monoclinic Ca4SiN4 (P2_1/c, no. 14), lanthanum on the calcium site (La_Ca), in the growth that favours it most by ML-r2SCAN with HSE06 band edges (remark: further charges may be stable) => defect formation energy with E_F halfway between the VBM and CBM -0.38 eV
orthorhombic PbB2O4 (lead metaborate) (Pbcn, no. 60) by ML-r²SCAN => formation energy -2.24 eV/atom
cubic Fe3Ir (Fm-3m, no. 225), neutral iron vacancy (V_Fe), Fe-rich by ML-r²SCAN => formation enthalpy 1.67 eV
(010)-oriented orthorhombic Ti8VGa2 surface (Immm, no. 71) by ML-r²SCAN => specific surface energy 1.89 J m⁻²